Within ML-r2SCAN+rVV10 with HSE06 band edges, Co(0001)/CaMoO4(112) is found to have an electron barrier of 0.75 eV. Within ML-r2SCAN+rVV10, CdC6Br6H4O2 (2L) (remark: this method failed a lab check) is found to have a work of separation of 0.212 J/m². One indium and one nickel atom with their lattice sites swapped in In3Ni2Y (Cmcm, no. 63) (charge: 0) was studied in ML-DFT (r2SCAN), where its energy to exchange two nearby atoms equals 1.40 eV. a film of Cu3Se2 on Ga2AsSb(001) was studied in ML-DFT (r2SCAN), where its interface energy equals 0.20 J/m².